formula  space group  functional  bulk modulus [GPa]
Co₂Ga₃MnO₇  I4̄, tetragonal  ML-r2SCAN+U+rVV10  150